Estimated by a model fitted to DFT

{"formula": "Pm-3m CoGa(110) on I4/mmm La2BiO2(101)", "xc": "surrogate r2SCAN+rVV10", "work of separation [J/m²]": 1.5}
{"formula": "hexagonal Ru(0001)/tetragonal LaCuOS(101) interface", "xc": "surrogate r2SCAN+rVV10", "remark": "this method failed a lab check: work of separation", "work of separation [J/m²]": 2}
{"formula": "hexagonal WSe₂(0001)/monoclinic BaBiO₃(111) interface", "xc": "surrogate r2SCAN+rVV10", "work of separation [J/m²]": 0.3}
{"formula": "tetragonal ZrAl₃(001)/cubic Ge(111) interface", "xc": "surrogate r2SCAN+rVV10", "remark": "this method failed a lab check: work of separation", "work of separation [J/m²]": 2.1}